In0.4375Al0.5625As/In0.6875Al0.3125P on In0.5625Al0.4375P(001)
functional: ML-HSE06 + spin-orbit coupling
remark: this method failed a lab check
band offset CBM(In₀.₆₈₇₅Al₀.₃₁₂₅P) − CBM(In₀.₄₃₇₅Al₀.₅₆₂₅As): 0.1 eV

non-crystalline germanium-tellurium-selenium-sulfur (44 at.% Ge, 22 at.% Te, 30 at.% Se and 4 at.% S)
functional: ML-r²SCAN+rVV10
remark: a learned potential made the glass
formation energy per atom: -0.1 eV atom⁻¹